Task: estimate the ML-r2SCAN+rVV10 result for cubic ScPtSb (100)/monoclinic Lu₂WO₆ (100), coincidence cell 2 (remark: this method failed a lab check).
Answer: W_sep 1.3 J/m²

Task: estimate the ML-r2SCAN+rVV10 result for P63/mmc NbSe2(0001) on R-3m MgCN2(11-20) (remark: this method failed a lab check).
Answer: W_sep 0.4 J/m²